Machine-learning estimates, not calculations

ML-predicted r²SCAN+rVV10 predicts that MnGa(001) [P4/mmm]/ZrMo$_{2}$O$_{8}$(001) [C2/c] (remark: this method failed a lab check: work of separation) has a work of interfacial separation of 2.4 J m-2. ML-predicted r²SCAN+rVV10 predicts that Fm-3m YP(100) on P63/mmc Mo2GaC(0001) has a work of interfacial separation of 3 J m-2. ML-predicted r²SCAN+rVV10 gives NdPt$_{2}$(111) [Fd-3m]/WC(10-10) [P-6m2] a work of interfacial separation of 3.7 J m-2. ML-predicted r²SCAN+rVV10 predicts that Rh$_{2}$P(110) [Fm-3m]/VIr$_{3}$(110) [Pm-3m] has a work of interfacial separation of 4.6 J m-2. ML-predicted r²SCAN+rVV10 predicts that V$_{3}$B$_{2}$(110) [P4/mbm]/Sr$_{2}$Si(001) [Pnma] (remark: this method failed a lab check: work of separation) has a work of interfacial separation of 2.4 J m-2. ML-predicted r²SCAN+rVV10 gives I-42m V3S(110) on Im-3m Nb(110) a work of interfacial separation of 3.9 J m-2. ML-predicted r²SCAN+rVV10 gives Ni$_{5}$Ge$_{3}$(100) [C2]/CaBr$_{2}$(100) [Pnnm] (remark: this method failed a lab check: work of separation) a work of interfacial separation of 0.8 J m-2. ML-predicted r²SCAN+rVV10 predicts that CaAg(010) [Cmcm]/NbB$_{2}$(0001) [P6/mmm] has a work of interfacial separation of 2.4 J m-2.